Estimates for ideal, clean interfaces

## tetragonal TiAl (101) on rock-salt LiH (100)
ML-r²SCAN+rVV10 results
remark: this method failed a lab check: work of separation
W_sep: 1 J m⁻²